Machine-learning estimates, not calculations

[ML-r2SCAN+rVV10] Fm-3m Ag(110) on P63mc PbI2(0001) (remark: this method failed a lab check: work of separation): W_sep = 0.42 J/m2
[ML-r2SCAN+rVV10] P63/mcm Zr5Si3(0001) deposited on R-3m Pt3Te4(0001): W_sep = 2.04 J/m2
[ML-r2SCAN+rVV10] P21/m HfTe3(001) deposited on R-3 BaSnF6(01-12) (remark: this method failed a lab check: work of separation): W_sep = 0.23 J/m2
[ML-r2SCAN+rVV10] R-3m AgScO2(01-12) deposited on C2/m CuNbO3(110): W_sep = 1.28 J/m2